To the reader: each result here is what a machine-learned model estimates the named functional would give, not a calculation or measurement. Some random noise has been added.

Surrogate hybrid DFT (HSE06) E$_{b}$ for neutral pair from neutral constituents (isolated defects minus complex) for the $\mathrm{Fe_{Ge}}$–$\mathrm{La_{Ge}}$ pair in quartz-type GeO$_{2}$: 1.7 eV.
Using surrogate hybrid DFT (HSE06), we find that the pairing energy (neutral pair from neutral constituents, energy released on pairing) for Br on Sb's site next to interstitial Sc in zinc-blende GaSb (F-43m) is 0.0 eV.
We report the surrogate hybrid DFT (HSE06) association energy for neutral pair from neutral constituents (positive = bound) for Sb on Si's site next to interstitial Ru in Si2N2O (Cmc21) as 2.62 eV.
Surrogate hybrid DFT (HSE06) | interstitial Au next to interstitial Au in MgO (Fm-3m) | binding energy Eb for neutral defects (isolated defects minus complex) | about 2.02 eV
Within the surrogate hybrid DFT (HSE06) approximation, the binding energy (positive if they attract) (between neutral defects) for Bi on Zn's site next to interstitial Au in zinc-blende ZnS (F-43m) takes the value 2.2 eV.
The predicted pair binding energy (energy of the isolated neutral defects minus that of the neutral pair) for antimony occupying one Se site with nickel on the W sublattice as its nearest neighbour in WSe₂ monolayer, using surrogate hybrid DFT (HSE06), is 1.3 eV.
If surrogate hybrid DFT (HSE06) is used for the complex formed by Se substituting for O and Ba substituting for Hf (Se_O–Ba_Hf) in HfSiO₄ (No. 141), the resulting binding energy Eb for neutral pair from neutral constituents (> 0 is attractive) is 1.6 eV.
When a defect pair of an oxygen monovacancy and a ruthenium atom occupying an aluminum lattice site (V_O–Ru_Al) in alpha-alumina is treated with surrogate hybrid DFT (HSE06), the binding energy Eb (energy released on pairing) for neutral pair from neutral constituents is 2.0 eV.
Q: What is the surrogate hybrid DFT (HSE06) binding energy (positive if they attract) (between neutral defects) for the $\mathrm{Bi_{S}}$–$\mathrm{Be_{Mo}}$ pair in molybdenite (molybdenum disulphide) (P6$_3$/mmc, No. 194)? A: about 1.2 eV.
Note that the surrogate hybrid DFT (HSE06) pairing energy (energy released on pairing) for neutral defects for sulfur on the nitrogen site adjacent to sulfur on the nitrogen site in wurtzite GaN is 0.17 eV.
Question: For WSe₂ monolayer with one molybdenum atom adsorbed on the sheet sitting right next to the manganese-on-W substitution (remark: all defects neutral), what is the defect-pair binding energy in surrogate hybrid DFT (HSE06)? Answer: 3.16 eV.
